Estimated by a model fitted to DFT

According to surrogate r2SCAN+rVV10, Pm-3m HoTl(100) on Cmcm LaRh(001) has a work of separation of 2.43 J m-2.